Surrogate-model predictions

film of TiTc(100) on ZnO2H2(001)
functional: ML-r2SCAN+rVV10
remark: this method failed a lab check: work of separation
work of separation: 1.94 J/m2

P-3m1 Ta2C(0001) on P63/mmc Cd(10-11)
functional: ML-r2SCAN+rVV10
work of separation: 3.16 J/m2

film of CaHI(001) on Ca2Ge(001)
functional: ML-r2SCAN+rVV10
work of separation: 0.33 J/m2

film of V2GaC(0001) on Nb3Au(100)
functional: ML-r2SCAN+rVV10
work of separation: 4.72 J/m2

film of PbS(110) on InGaO3(11-20)
functional: ML-r2SCAN+rVV10
work of separation: 0.91 J/m2

film of Cu(100) on Bi2Ir2O7(111)
functional: ML-r2SCAN+rVV10
work of separation: 2 J/m2

film of SrH2(100) on Cd2GeAs4(001)
functional: ML-r2SCAN+rVV10
work of separation: 0.82 J/m2

Cu(001)/C(111) (diamond structure) interface
functional: ML-r2SCAN+rVV10
remark: this method failed its lab check
work of separation: 1.56 J/m2

Fe(110)/Ga2O3(100) (β-gallia structure) interface
functional: ML-r2SCAN+rVV10
remark: this method failed a lab check: a work of adhesion's change between two substrates
work of separation: 1.39 J/m2

film of In(101) on BaMoO3(100)
functional: ML-r2SCAN+rVV10
work of separation: 1.16 J/m2

film of TiB2(10-11) on PdSe2(001)
functional: ML-r2SCAN+rVV10
remark: this method failed a lab check: work of separation
work of separation: 1.55 J/m2

film of LuPd(100) on rock-salt NbN(100)
functional: ML-r2SCAN+rVV10
work of separation: 2.69 J/m2

film of YSi(111) on CaMg2Bi2(10-11)
functional: ML-r2SCAN+rVV10
remark: this method failed a lab check: work of separation
work of separation: 0.97 J/m2

film of NbIr3(110) on AlGaAs2(100) [zincblende (110)]
functional: ML-r2SCAN+rVV10
remark: this method failed a lab check: work of separation
work of separation: 3.85 J/m2

film of ZrRu(111) on ZrPtGe(100)
functional: ML-r2SCAN+rVV10
work of separation: 4.41 J/m2

film of KLaTe2(10-14) on ZnSb2O6(100)
functional: ML-r2SCAN+rVV10
work of separation: 1.1 J/m2